Predictions of a model fitted to DFT for possibly hypothetical materials

At the ML-r2SCAN+D3 level, melt-quenched amorphous Cr–Si–Se (16 at.% Cr, 36 at.% Si and 48 at.% Se) (remark: a learned potential made the glass) shows a per-atom formation energy of -0.4 eV/atom.